Surrogate-model predictions

ML-predicted r2SCAN+rVV10 run on MoB2(10-14) on Co2FeAl(100) finished: work of separation = 3.89 J/m^2
ML-predicted r2SCAN+rVV10 run on Im-3m Nb(110) on Pm-3m VIr3(111) finished: work of separation = 5.42 J/m^2
ML-predicted r2SCAN+rVV10 run on Fm-3m ZrN(100) on P212121 BeO2H2(001) (remark: this method failed a lab check: work of separation) finished: work of separation = 1.07 J/m^2
ML-predicted r2SCAN+rVV10 run on NiSi(011)/Os(0001) interface (remark: this method has passed no lab check, and failed one on pairs that react) finished: work of separation = 4.29 J/m^2
ML-predicted r2SCAN+rVV10 run on Fm-3m YH2(111) on Im-3m Mo(111) finished: work of separation = 2.28 J/m^2
ML-predicted r2SCAN+rVV10 run on P63/mmc AlTi4N3(0001) on I41md NbAs(001) finished: work of separation = 4.49 J/m^2
ML-predicted r2SCAN+rVV10 run on ThS2(001) on PtS2(0001) finished: work of separation = 0.45 J/m^2
ML-predicted r2SCAN+rVV10 run on Pm-3m NbRh3(100) on Pnma MoO3(100) (remark: this method failed a lab check: work of separation) finished: work of separation = 2.17 J/m^2
ML-predicted r2SCAN+rVV10 run on Fm-3m TbN(100) on P2/c MgWO4(110) finished: work of separation = 1.3 J/m^2
ML-predicted r2SCAN+rVV10 run on TiB2(10-12) on cubic CsPbBr3(100) (remark: this method failed a lab check: work of separation) finished: work of separation = 1.78 J/m^2
ML-predicted r2SCAN+rVV10 run on ZnO(11−20)/K(110) interface (remark: this method failed a lab check: a work of adhesion's change between two substrates) finished: work of separation = 0.77 J/m^2
ML-predicted r2SCAN+rVV10 run on SiSe2(010) on LaCuO2(01-12) finished: work of separation = 0.35 J/m^2
ML-predicted r2SCAN+rVV10 run on VIr3(111) on Ti3O(10-10) finished: work of separation = 4.66 J/m^2
ML-predicted r2SCAN+rVV10 run on Hf(10-11) on CaZrO3(001) (remark: this method failed a lab check: work of separation) finished: work of separation = 2.3 J/m^2
ML-predicted r2SCAN+rVV10 run on CuAl(10-1) on YPt3(100) finished: work of separation = 4.61 J/m^2
ML-predicted r2SCAN+rVV10 run on Cs(100) on V(100) finished: work of separation = 0.67 J/m^2
ML-predicted r2SCAN+rVV10 run on Pt3Si(11-1) on GaAs(110) (remark: this method failed a lab check: work of separation) finished: work of separation = 1.86 J/m^2
ML-predicted r2SCAN+rVV10 run on MgAu(100) on NdS(100) finished: work of separation = 1.29 J/m^2
ML-predicted r2SCAN+rVV10 run on YP(100) on ZrB2(11-20) finished: work of separation = 1.98 J/m^2
ML-predicted r2SCAN+rVV10 run on NbIr(101) on trigonal GeO2(10-10) (remark: this method failed a lab check: work of separation) finished: work of separation = 3.83 J/m^2
ML-predicted r2SCAN+rVV10 run on TbZn(100) on GaP(100) (remark: this method failed a lab check: work of separation) finished: work of separation = 3.29 J/m^2
ML-predicted r2SCAN+rVV10 run on Nb3Au(100) on Sr2NBr(10-14) (remark: this method failed a lab check: work of separation) finished: work of separation = 1.57 J/m^2
ML-predicted r2SCAN+rVV10 run on Hf(0001) on AcH2(111) finished: work of separation = 2.09 J/m^2
ML-predicted r2SCAN+rVV10 run on YPd3(111) on Na2O(111) (remark: this method failed a lab check: work of separation) finished: work of separation = 0.93 J/m^2